"Rb0.01K0.99NbSe2","ML-estimated bandgap","1.2 eV"
"Ba3ZnS2O10","ML-estimated highest phonon frequency ω_max","1080 cm-1"